Within ML-r2SCAN+rVV10 with HSE06 band edges, a film of AlP (110) (F-43m) on La₂O₂S (0001) (P-3m1) is found to have a valence offset (film less substrate) of 1.57 eV.

Within ML-r2SCAN+rVV10 with HSE06 band edges, a film of BaPdS₂ (010) (Cmcm) on MgAs₄ (100) (P4₁2₁2), coincidence cell 2 is found to have a valence offset (film less substrate) of -0.59 eV.